These calculated values have been blurred a little, so none is exact.

For a system consisting of Ti on Mo's site next to a vacancy of S in 2H-MoS2 (P63/mmc), the approximate hybrid DFT (HSE06) (2−/−) charge transition level below the CBM is 0.4 eV.
Applied to S replacing O (S$_{\mathrm{O}}$) in m-hafnium dioxide (remark: the host may rearrange around S_O(+6); S_O(+6) may not be converged), approximate hybrid DFT (HSE06) gives the (4+/6+) charge transition level below the CBM as 4.43 eV.
Based on approximate hybrid DFT (HSE06), the (−/0) charge transition level below the CBM for a F interstitial defect neighboring a C interstitial defect (F$_{\mathrm{i}}$–C$_{\mathrm{i}}$) in diamond cubic elemental silicon is estimated at 0.72 eV.
Modelling Sr on Hf's site next to interstitial H in HfZrO4 (Pc, an ordered alloy) (remark: the host may rearrange around Sr_Hf–H_i(+1)) with approximate hybrid DFT (HSE06), one finds that the (−/+) charge transition level below the CBM is 4.47 eV.
Approximate hybrid DFT (HSE06) | a F interstitial defect neighboring Mn replacing Ga (F$_{\mathrm{i}}$–Mn$_{\mathrm{Ga}}$) in wurtzite gallium(III) nitride (P6$_3$mc, no. 186) (remark: Mn_Ga–F_i can rearrange into a lower defect) | (2−/−) charge transition level below the CBM | -0.22 eV
The short answer is that the approximate hybrid DFT (HSE06) (+/2+) charge transition level below the CBM for a N vacancy defect neighboring Mg replacing Al (Vac$_{\mathrm{N}}$–Mg$_{\mathrm{Al}}$) in wurtzite aluminium nitride (P6$_3$mc, no. 186) is about 4.45 eV.
Q: What is the approximate hybrid DFT (HSE06) (−/0) charge transition level below the CBM for Mg replacing Zr neighboring Ga replacing Zr (Mg$_{\mathrm{Zr}}$–Ga$_{\mathrm{Zr}}$) in monoclinic zirconium oxide (remark: the host may rearrange around Ga_Zr–Mg_Zr(0); the host may rearrange around Ga_Zr–Mg_Zr(-1))? A: about 3.94 eV.
Q: What is the approximate hybrid DFT (HSE06) (0/+) charge transition level below the CBM for In replacing Sn neighboring F replacing O (In$_{\mathrm{Sn}}$–F$_{\mathrm{O}}$) in rutile stannic oxide (P4$_2$/mnm, no. 136)? A: about 2.8 eV.
Checked the approximate hybrid DFT (HSE06) (2−/0) charge transition level below the CBM for Ge on La's site next to Zr on La's site in hexagonal La2O3 (P-3m1) (remark: Ge_La–Zr_La(0) has rearranged away from the named sites; the host may rearrange around Ge_La–Zr_La(0)) and got 0.6 eV.
Going by approximate hybrid DFT (HSE06), the (+/2+) charge transition level below the CBM for a phosphorus–indium divacancy (Vac$_{\mathrm{P}}$–Vac$_{\mathrm{In}}$) in zinc blende indium(III) phosphide (remark: v_In–v_P(+2) can rearrange into a lower defect; at or just beyond a band edge in HSE06) should be 1.40 eV.
According to approximate hybrid DFT (HSE06), the (0/+) charge transition level below the CBM for Zn replacing Al neighboring Be replacing Al (Zn$_{\mathrm{Al}}$–Be$_{\mathrm{Al}}$) in wurtzite aluminium nitride (P6$_3$mc, no. 186) equals 5.33 eV.
With approximate hybrid DFT (HSE06), the (0/+) charge transition level below the CBM for Ga replacing Zn neighboring Cu replacing Zn (Ga$_{\mathrm{Zn}}$–Cu$_{\mathrm{Zn}}$) in wurtzite zinc(II) oxide (P6$_3$mc, no. 186) is 0.08 eV.
Approximate hybrid DFT (HSE06) puts the (−/0) charge transition level below the CBM for Ca replacing Ga neighboring B replacing Ga (Ca$_{\mathrm{Ga}}$–B$_{\mathrm{Ga}}$) in wurtzite gallium(III) nitride (P6$_3$mc, no. 186) at about 2.0 eV.
What does approximate hybrid DFT (HSE06) give for the (−/0) charge transition level below the CBM of Sc on Hf's site next to a vacancy of O in HfZrO4 (Pc, an ordered alloy)? 1.66 eV.
Approximate hybrid DFT (HSE06) puts the (−/0) charge transition level below the CBM for Zr on Al's site next to interstitial H in wurtzite AlN (P63mc) at about 0.3 eV.
